Machine-learning estimates, not calculations

We ran ML-estimated HSE06 on Nb on Ga's site next to interstitial O in wurtzite GaN and found that its charge-conserving binding energy for Nb_Ga(+1) + O_i(-2) → Nb_Ga–O_i(-1) is 1.72 eV.